A machine-learned model estimated all of the following values to approximate the stated functional; they are not calculations or measurements. Some random noise has been added.

At the ML-estimated DFT (r2SCAN) level, the dopant segregation energy (best interface site relative to the semiconductor interior, negative if the interface is preferred) for interstitial Zr in the interfacial region of cadmium (hcp)/silicon (100) (remark: an idealized interface) is about -1.7 eV.
At the ML-estimated r²SCAN+rVV10 level, the work of separation for a film of cobalt (0001) on sinoite-structured disilicon dinitride oxide (110) with 5.3e14 atoms/cm² of Mn at the interface (remark: this method failed its lab check) is 2.1 J/m2.
Evaluating the E<sub>b</sub> for neutral pair from neutral constituents (positive if bound) for the nickel–tellurium complex (Ni<sub>Mg</sub>–Te<sub>O</sub>) in MgO (magnesium oxide) with ML-estimated hybrid DFT (HSE06) gives 1.85 eV.
ML-estimated DFT (r2SCAN) predicts the interfacial work of separation for titanium aluminide (101) deposited over an amount of S equivalent to 1/2 ML on hafnium oxide (111) (baddeleyite type) (remark: not checked against measurements) to be 0.3 J/m2.
Our ML-estimated hybrid DFT (HSE06) estimate of the pairing energy (neutral pair from neutral constituents, positive = bound) for Mn on Mo's site next to Pd on Mo's site in 2H-MoS2 (P63/mmc) is 0.7 eV.
Estimated energy of segregation (dopant at the optimal interface site minus dopant in the semiconductor) for the Cu interstitial at the SiGe3 (001) face beneath a layer of a-Dy0.6Hf0.4O1.7 (remark: an idealized interface; a learned potential made the glass) (ML-estimated DFT (r2SCAN)): -1.3 eV.
The value we adopt for the ML-estimated DFT (r2SCAN) work of adhesion (energy per area to part the interface into relaxed surfaces, leaving the impurity where the energy is lower) of tungsten (110) on Hf-ended aluminium diboride-structured hafnium diboride (0001) with O at a dose of 4.7e14 cm^-2 trapped beneath the film (remark: not checked against measurements) is 2.62 J/m2.
The table lists the ML-estimated hybrid DFT (HSE06) pairing energy (neutral pair from neutral constituents, positive = bound) for a Mo$_{i}$-Bi$_{Ge}$ pair in germanium as 0.3 eV.
Entry for Na at an interstitial site at the interface between Rh2Si and silicon (110) (remark: an idealized interface): ML-estimated DFT (r2SCAN) minimum segregation energy (interface minus semiconductor interior, at the most favourable site) = about -1.7 eV.
We consider Nb on Si's site next to Sn on Ge's site in zinc-blende SiGe (F-43m, an ordered alloy), for which the ML-estimated hybrid DFT (HSE06) binding energy E$_{b}$ (neutral defects, isolated defects minus complex) is 0.20 eV.
Result for a S-on-Ge substitution complexed with an interstitial Fe atom in zincblende SiGe (F-43m, #216, an ordered alloy), ML-estimated hybrid DFT (HSE06) level, E_b for neutral pair from neutral constituents (energy cost of separating the pair): 1.7 eV.
Going by ML-estimated hybrid DFT (HSE06), the binding energy of the complex for neutral pair from neutral constituents (energy cost of separating the pair) for molybdenum at an interstitial site next to cobalt at an interstitial site (Mo<sub>i</sub>–Co<sub>i</sub>) in monoclinic HfO<sub>2</sub> should be 0.2 eV.
ML-estimated hybrid DFT (HSE06) binding energy (positive if they attract) (between neutral defects) for a Hf–Ta defect pair (Hf$_\text{i}$–Ta$_\text{i}$) in θ-Al$_{2}$O$_{3}$: 1.4 eV.
Using ML-estimated DFT (r2SCAN), we find that the dopant segregation energy (positive if the dopant prefers the semiconductor interior to every interface site) for the antimony (arsenic type)/silicon (100) interface with the Fe_i defect (remark: an idealized interface) is about -0.8 eV.
The ML-estimated DFT (r2SCAN) value of the dopant segregation energy for the CaGe/silicon (110) interface with S on the Si sublattice (remark: an idealized interface) is about -2.9 eV.
